Q: What does ML-r2SCAN give for a SrTh3N4(01-15) slab in R-3m?
A: The surface energy is 1.1 J/m².

Q: What does ML-r2SCAN give for a neutral Au vacancy in Y4InSn2Au in Cm (Au-rich)?
A: The formation energy is 2.3 eV.

Task: estimate the ML-r2SCAN result for MgGe2O5 in Cc.
Answer: estimated band gap 3.4 eV

Task: estimate the ML-HSE06 result for LiHg2GaS4 in Pmn21.
Answer: estimated band gap 2.1 eV

Task: estimate the ML-GW (G0W0 from r²SCAN) result for LiCeZnAs2 in P3m1.
Answer: estimated band gap 0.7 eV

Task: estimate the ML-r²SCAN with HSE06 band edges result for PtSn2 on InAlP2(110) (remark: this method failed a lab check).
Answer: electron barrier 1.2 eV

Task: estimate the ML-r²SCAN+rVV10 result for CuZn(110)/orthorhombic perovskite-structured CaZrO3(001) (remark: this method failed a lab check).
Answer: work of separation 1.0 J/m²

Q: What does ML-r²SCAN with HSE06 band edges give for ZrBi on Si(110) (remark: this method failed a lab check)?
A: The electron barrier is 0.3 eV.

Task: estimate the ML-r²SCAN with HSE06 band edges result for Ge(001) with a ScSn2 overlayer (remark: this method failed a lab check).
Answer: electron barrier 0.2 eV

Q: What does ML-r2SCAN give for Ca2Pt3GaW4 in P-4m2?
A: The plasma frequency is 3.3 eV.

Task: estimate the ML-r2SCAN result for an yttrium scandate(10-11) slab in R3c.
Answer: ionization potential 5.4 eV

Q: What does ML-r²SCANh give for BaAg2SnS4 in I222?
A: The electronic permittivity is 5.6.